Approximate values: calculated results with some random noise added.

Going by approximate HSE06, the band offset shift (Si<sub>0.5</sub>Ge<sub>0.5</sub> − Si) for O_i at the Si<sub>0.5</sub>Ge<sub>0.5</sub>/Si(110) heterointerface (1.19×10¹⁴ per cm²) (remark: the alloy is an ordered stand-in) should be about 0.01 eV.
According to approximate HSE06, the E<sub>mig</sub> along [0 0 1] for diffusion of zirconium-site yttrium via zirconium vacancies in monoclinic ZrO<sub>2</sub> (net charge -5) (remark: The guest and the vacancy have formal charges of one sign, so they may repel, and be kept together only by the definition) equals about 2.35 eV.
For Al<sub>Zn</sub>-F<sub>O</sub> in ZnO, the association energy for neutral pair from neutral constituents (energy cost of separating the pair) at the approximate HSE06 level of theory is -1.0 eV.
Q: What is the approximate HSE06+SOC VBO (Al<sub>0.875</sub>Ga<sub>0.125</sub>Sb − In<sub>0.0625</sub>Al<sub>0.9375</sub>Sb) for the Al<sub>x</sub>Ga<sub>1−x</sub>Sb (x = 0.875)/In<sub>x</sub>Al<sub>1−x</sub>Sb (x = 0.0625) heterojunction, coherently strained to (001)-oriented GaSb? A: -0.14 eV.
